the CaAu₂Ga₂ (101) surface [Fddd, No. 70] was studied in ML-DFT (r2SCAN), where its vacuum work function equals 3.78 eV.